# Values estimated by a neural network (not first-principles results)

According to ML-DFT (r2SCAN), ZrY on top of amorphous Al2O3 (remark: a learned potential made the glass; this method failed a lab check) has an eWF of 3.45 eV.
At the ML-r2SCAN+rVV10 level, ClF2GeNbO2 (No. 26) shows a CBM effective mass of 2.73 m_e.
According to ML-r2SCAN+rVV10, a-Te0.42P0.4Sn0.18 (remark: a learned potential made the glass) has a volumetric mass density of 5.05 g/cm3.
According to ML-DFT (r2SCAN), the GaSn2Sr2(2 0 -1) surface (No. 12) has a vacuum work function of 2.64 eV.
At the ML-DFT (r2SCAN) level, Cr3FeIr4 (No. 139) shows a ΔHf of -0.23 eV/atom.
At the ML-DFT (r2SCAN) level, crystalline AlW on amorphous Al2O3 (remark: a learned potential made the glass) shows an unrelaxed work of separation of 2.29 J/m^2.
According to an ML model of the study of adsorption in HSE06 (starting from r2SCAN's structures), the AlRh2(0 1 3) surface (No. 62) has a H adsorption energy (HSE06) of -0.81 eV.
According to ML-r2SCAN with HSE06's shift, a-Sn0.44In0.23B0.2Zn0.13O1.66 (remark: a learned potential made the glass; this method failed a lab check) has an estimated Tauc-plot optical bandgap of 2.61 eV.
According to ML-DFT (r2SCAN), Au2Pd9PtSr6 (No. 69) has a plasma frequency of 2.69 eV.
At the ML-r2SCAN+rVV10 level, CuO6SbTi2 (No. 60) shows a bulk modulus of 76 GPa.
At the ML-DFT (r2SCAN) level, the monoclinic double perovskite NbO6ScSr2(1 1 -1) surface (from the bulk band edges) shows a valence band maximum below the vacuum level of 5.75 eV.
At the ML model of the study of a defect (r2SCAN, against HSE06's band edges) level, a Tm-on-In substitution (Tm_{In}) in AlIn2P3 (No. 119) (remark: further charges may be stable) shows a defect formation energy at mid-gap under the most favorable growth conditions of 1.72 eV.